Task: estimate the ML-r²SCAN+rVV10 with HSE06 band edges result for the tetragonal zinc fluoride (110)/cubic manganese selenide (100) interface.
Answer: valence offset (film less substrate) -4.77 eV

Task: estimate the ML-r²SCAN+rVV10 with HSE06 band edges result for P21/c TaON(100) on P63/mmc Li3P(0001).
Answer: valence offset (film less substrate) -2.43 eV

Task: estimate the ML-r²SCAN+rVV10 with HSE06 band edges result for the orthorhombic bismuth niobate (010)/cubic germanium(100) interface.
Answer: valence offset (film less substrate) -3.14 eV

Q: What does ML-r²SCAN+rVV10 with HSE06 band edges give for the trigonal CaMg₂Bi₂(0001)/monoclinic yttrium sulfide (101̄) interface?
A: The valence offset (film less substrate) is 2.36 eV.